Rough figures, taken from calculations and perturbed at random.

What does approximate HSE06 with spin–orbit coupling give for the electron barrier from the first layer into the second of the Si0.96875Ge0.03125/Si0.78125Ge0.21875 heterojunction, pseudomorphic on Si(001)? 0.24 eV.
Using approximate dielectric-dependent hybrid with spin–orbit coupling, we find that the electron barrier from the first layer into the second for the CaHf0.25Ti0.75O3/CaZr0.75Sn0.25O3 heterojunction, pseudomorphic on SrTiO3(001) (remark: this method failed a lab check: barrier for electrons) is 2.07 eV.
Approximate HSE06 with spin–orbit coupling | the In0.25Al0.125Ga0.625N/In0.25Ga0.75N heterojunction, pseudomorphic on GaN(0001) | electron barrier from the first layer into the second | -0.17 eV
The electron barrier from the first layer into the second obtained with approximate dielectric-dependent hybrid with spin–orbit coupling for the PbZr0.25Hf0.75O3/LaSc0.25Lu0.75O3 heterojunction, pseudomorphic on BaSnO3(001) (remark: this method failed a lab check: barrier for electrons) is 2.7 eV.
For the In0.25Al0.75Sb/Zn0.5Mg0.5Te heterojunction, pseudomorphic on Zn0.5Mg0.5Te(110) (remark: this method failed a lab check: barrier for electrons), the approximate HSE06 with spin–orbit coupling electron barrier from the first layer into the second is 0.1 eV.
Result for the YGaO3/NaTaO3 heterojunction, pseudomorphic on SrTiO3(001) (remark: this method failed a lab check: barrier for electrons), approximate dielectric-dependent hybrid with spin–orbit coupling level, electron barrier from the first layer into the second: -1.67 eV.
The entry for the LaScO3/SrSnO3 heterojunction, pseudomorphic on KTaO3(001) (remark: this method failed a lab check: barrier for electrons) records the approximate dielectric-dependent hybrid with spin–orbit coupling electron barrier from the first layer into the second as about -2.41 eV.
The approximate HSE06 with spin–orbit coupling functional places the electron barrier from the first layer into the second for the In0.125Ga0.875As0.9375Sb0.0625/GaAs heterojunction, pseudomorphic on GaAs(110) at 0.0 eV.
For a system consisting of the AlAs0.875Sb0.125/AlAs heterojunction, pseudomorphic on AlAs0.875Sb0.125(001), the approximate HSE06 with spin–orbit coupling electron barrier from the first layer into the second is about 0.1 eV.
We consider the β-Al0.25In0.25Ga1.5O3/β-Al1.5In0.25Ga0.25O3 heterojunction, pseudomorphic on β-Ga2O3(010), for which the approximate dielectric-dependent hybrid with spin–orbit coupling electron barrier from the first layer into the second is 1.04 eV.
This section concerns the In0.5Ga0.5P/Si0.125Ge0.875 heterojunction, pseudomorphic on GaAs(110) (remark: this method failed a lab check: barrier for electrons), whose electron barrier from the first layer into the second in approximate HSE06 with spin–orbit coupling is about -0.22 eV.
If you need the electron barrier from the first layer into the second for the LaGa0.5Sc0.5O3/BiAl0.25Sc0.75O3 heterojunction, pseudomorphic on SrTiO3(001) (remark: this method failed a lab check: barrier for electrons), approximate dielectric-dependent hybrid with spin–orbit coupling gives -2.51 eV.
Going by approximate HSE06 with spin–orbit coupling, the electron barrier from the first layer into the second for the MgS0.4375Te0.5625/AlSb heterojunction, pseudomorphic on AlSb(110) (remark: this method failed a lab check: barrier for electrons) should be about 0.09 eV.
